Output of a DFT surrogate for known or invented materials (not calculations):

ML-r2SCAN run on Er₃Rh₄Si₁₃(2 1 1) surface in Pm3̄n finished: work function φ = 4.30 eV